Predictions of a model fitted to DFT (not calculations)

ML-DFT (r2SCAN) run on Zr2TiN3 (space group I4/mmm, #139) finished: plasma energy ħω_p = 6.9 eV
ML-r2SCAN+rVV10 run on non-crystalline Hf16.7Te9.1Y9.1O65.2 (remark: a learned potential made the glass) finished: mass density = 7.2 g/cm³
ML-r2SCAN+rVV10 run on R-3 CaMgC2O6(10-14)/P63mc PbI2(0001) [4H polytype] stack (remark: this method failed a lab check) finished: separation work = 0.2 J/m2
ML-r2SCAN, quasi-harmonic to first order run on TbB3O6 (space group Pbcn, #60) finished: mean linear thermal expansion coefficient at 300 K from r2SCAN = 6 ppm/°C
ML-r2SCAN with HSE06 band edges run on Ti5Te4 in contact with Si(110) (remark: this method failed a lab check) finished: n-type barrier height = 0.4 eV
ML-DFT (r2SCAN) run on GeP (space group I4mm, #107), phosphorus–germanium anti-site defect pair, charge: 0 finished: close anti-site pair energy = 0.6 eV
ML-DFT (r2SCAN) run on largely disordered AlY on amorphous HfSiO4 with 4.5 O/nm² between them (remark: a learned potential made the glass) finished: unrelaxed work of separation = 2.5 J/m2
ML-hybrid DFT (HSE06) run on Ca3ReN3 (space group P63/m, #176) finished: E_form = -0.8 eV per atom
ML-DFT-PBEsol run on Nb3MoRu2 (space group Cmmm, #65), (131) surface finished: work function = 4.6 eV
ML-r2SCAN with HSE06 band edges run on Ni2P on β-Ga2O3(-201) (remark: this method failed a lab check) finished: n-type barrier height = 0.7 eV
ML-DFT (r2SCAN) run on Sr8PtGa2 (space group C2/m), (110) surface finished: surface energy per unit area = 0.5 J/m2
ML-DFT (r2SCAN) run on La2Sc5Hf3 (space group Ibam, #72) finished: plasma energy ħω_p = 2.0 eV